{"formula": "CdZnTe2(100) (P-4m2) [zincblende (110)] deposited on BeTe(110) (F-43m)", "xc": "ML-r²SCAN+rVV10", "remark": "this method failed a lab check", "ideal work of separation [J m⁻²]": 0.3}